Within ML-HSE06+SOC, the GaSb–AlAs1−xPx (x = 0.625) heterointerface, strained to In0.125Al0.875As (110) (remark: this method failed a lab check) is found to have an electron barrier from the first layer into the second of -0.03 eV. Within ML-HSE06+SOC, Zn0.8125Mg0.1875Se/AlAs0.25P0.75 on GaAs(001) (remark: this method failed a lab check) is found to have an electron barrier from the first layer into the second of -0.23 eV. Within ML-HSE06+SOC, Hg0.375Cd0.625S/In0.375Ga0.625As on GaAs0.4375Sb0.5625(001) (remark: this method failed a lab check) is found to have an electron barrier from the first layer into the second of 0.26 eV. Within ML-HSE06+SOC, the InxGa1−xAs (x = 0.625)–GaAs0.375P0.3125Sb0.3125 heterointerface, strained to GaAs (110) (remark: this method failed a lab check) is found to have an electron barrier from the first layer into the second of 0.62 eV. Within ML-HSE06+SOC, the In0.25Ga0.75As0.25Sb0.75–In0.125Al0.625Ga0.25As0.5Sb0.5 heterointerface, strained to InP (001) (remark: this method failed a lab check) is found to have an electron barrier from the first layer into the second of 0.47 eV. Within ML-HSE06+SOC, the InxAl1−xAs (x = 0.625)–GaP1−xSbx (x = 0.75) heterointerface, strained to In0.49Ga0.51As (110) (remark: this method failed a lab check) is found to have an electron barrier from the first layer into the second of 0.33 eV. In0.4375Ga0.5625Sb/InAs on GaSb(001) was studied in ML-HSE06+SOC (remark: this method failed a lab check), where its electron barrier from the first layer into the second equals -0.78 eV. the In0.9375Al0.0625As0.375P0.625–InAs1−xPx (x = 0.625) heterointerface, strained to InAs (001) was studied in ML-HSE06+SOC (remark: this method failed a lab check), where its electron barrier from the first layer into the second equals -0.07 eV. Within ML-HSE06+SOC, the In0.6875Ga0.3125As0.625Sb0.375–CdS1−xTex (x = 0.375) heterointerface, strained to InAs (001) (remark: this method failed a lab check) is found to have an electron barrier from the first layer into the second of 0.27 eV. the Ge–Si1−xGex (x = 0.59375) heterointerface, strained to Si0.75Ge0.25 (001) was studied in ML-HSE06+SOC (remark: this method failed a lab check), where its electron barrier from the first layer into the second equals -0.17 eV. the InxGa1−xAs (x = 0.5625)–Al0.3125Ga0.6875As0.5Sb0.5 heterointerface, strained to In0.625Al0.375As (001) was studied in ML-HSE06+SOC (remark: this method failed a lab check), where its electron barrier from the first layer into the second equals 0.75 eV. Within ML-HSE06+SOC, the In0.625Ga0.375As0.5625P0.4375–InAs1−xPx (x = 0.625) heterointerface, strained to InP (001) (remark: this method failed a lab check) is found to have an electron barrier from the first layer into the second of -0.02 eV. Within ML-HSE06+SOC, the InxAl1−xP (x = 0.5625)–In0.4375Al0.4375Ga0.125P heterointerface, strained to GaAs (001) (remark: this method failed a lab check) is found to have an electron barrier from the first layer into the second of -0.05 eV. Within ML-HSE06+SOC, the In0.6875Ga0.3125As0.8125P0.1875–InAs heterointerface, strained to GaSb (110) (remark: this method failed a lab check) is found to have an electron barrier from the first layer into the second of 0.04 eV. In0.8125Al0.1875P0.8125Sb0.1875/GaSb on AlP0.5Sb0.5(110) was studied in ML-HSE06+SOC (remark: this method failed a lab check), where its electron barrier from the first layer into the second equals 0.16 eV. Zn0.375Cd0.625Se/In0.875Ga0.125P on AlAs0.6875Sb0.3125(001) was studied in ML-HSE06+SOC (remark: this method failed a lab check), where its electron barrier from the first layer into the second equals 0.18 eV. the InxAl1−xAs (x = 0.875)–Zn0.3125Cd0.6875Se0.875Te0.125 heterointerface, strained to GaAs (001) was studied in ML-HSE06+SOC (remark: this method failed a lab check), where its electron barrier from the first layer into the second equals 0.08 eV. the In0.4375Al0.125Ga0.4375As–Al0.625Ga0.375As0.4375Sb0.5625 heterointerface, strained to InP (001) was studied in ML-HSE06+SOC (remark: this method failed a lab check), where its electron barrier from the first layer into the second equals 0.89 eV. the In0.3125Al0.6875As0.3125P0.6875–AlxGa1−xAs (x = 0.6875) heterointerface, strained to ZnSe (001) was studied in ML-HSE06+SOC (remark: this method failed a lab check), where its electron barrier from the first layer into the second equals 0.20 eV. In0.875Ga0.125As/In0.875Ga0.125P on InP(001) was studied in ML-HSE06+SOC (remark: this method failed a lab check), where its electron barrier from the first layer into the second equals 0.48 eV. Within ML-HSE06+SOC, the ZnxCd1−xS (x = 0.375)–AlAs1−xSbx (x = 0.625) heterointerface, strained to InP (001) (remark: this method failed a lab check) is found to have an electron barrier from the first layer into the second of 0.78 eV. the Ge1−xSnx (x = 0.0625)–Si1−xSnx (x = 0.0625) heterointerface, strained to Si0.5625Ge0.4375 (110) was studied in ML-HSE06+SOC (remark: this method failed a lab check), where its electron barrier from the first layer into the second equals -0.16 eV. the InxGa1−xP (x = 0.8125)–In0.3125Al0.5Ga0.1875P heterointerface, strained to GaAs (001) was studied in ML-HSE06+SOC (remark: this method failed a lab check), where its electron barrier from the first layer into the second equals 0.18 eV. the Si–MgS heterointerface, strained to GaAs (110) was studied in ML-HSE06+SOC (remark: this method failed a lab check), where its electron barrier from the first layer into the second equals 0.66 eV. the InxGa1−xAs (x = 0.8125)–InxGa1−xAs (x = 0.4375) heterointerface, strained to GaSb (001) was studied in ML-HSE06+SOC (remark: this method failed a lab check), where its electron barrier from the first layer into the second equals 0.08 eV. Within ML-HSE06+SOC, the MgxZn1−xO (x = 0.1875)–ZnO heterointerface, strained to Al0.0625Ga0.9375N (0001) (remark: this method failed a lab check) is found to have an electron barrier from the first layer into the second of -0.27 eV. Within ML-HSE06+SOC, the GaAs1−xSbx (x = 0.125)–In0.25Al0.375Ga0.375As heterointerface, strained to GaAs (001) (remark: this method failed a lab check) is found to have an electron barrier from the first layer into the second of 0.16 eV. the InxAl1−xSb (x = 0.5625)–InxAl1−xSb (x = 0.125) heterointerface, strained to InAs (001) was studied in ML-HSE06+SOC (remark: this method failed a lab check), where its electron barrier from the first layer into the second equals 0.11 eV. Within ML-HSE06+SOC, the AlxGa1−xAs (x = 0.375)–Al0.1875Ga0.8125As0.125P0.875 heterointerface, strained to GaP (001) (remark: this method failed a lab check) is found to have an electron barrier from the first layer into the second of 0.03 eV. Within ML-HSE06+SOC, the In0.5625Ga0.4375As0.0625Sb0.9375–In0.25Al0.75As0.375Sb0.625 heterointerface, strained to InP (110) (remark: this method failed a lab check) is found to have an electron barrier from the first layer into the second of 0.42 eV. Within ML-HSE06+SOC, the Al0.875Ga0.125As0.625Sb0.375–InxAl1−xAs (x = 0.125) heterointerface, strained to AlP0.625Sb0.375 (110) (remark: this method failed a lab check) is found to have an electron barrier from the first layer into the second of 0.08 eV. Within ML-HSE06+SOC, the In0.875Al0.125P0.625Sb0.375–InxAl1−xSb (x = 0.125) heterointerface, strained to InSb (001) (remark: this method failed a lab check) is found to have an electron barrier from the first layer into the second of 0.92 eV.